A fitted model's guesses for materials that may not exist (not calculations).

Task: estimate the ML-HSE06+SOC result for In0.375Al0.625As0.125P0.875/AlAs0.9375P0.0625 on InP(001) (remark: this method failed a lab check).
Answer: hole barrier from the first layer into the second -0.12 eV

Q: What does ML-r²SCAN+rVV10 give for KMgF₃(100) on a SiS₂(010) substrate (remark: this method failed a lab check)?
A: The work of separation is 0.29 J/m².

Task: estimate the ML-r2SCAN result for AsGe₂Mg₂P₃ in Cm.
Answer: electronic permittivity by r2SCAN 8.8

Task: estimate the ML-r2SCAN result for CaFe₅In₄ in P4/mmm.
Answer: plasma frequency 3.84 eV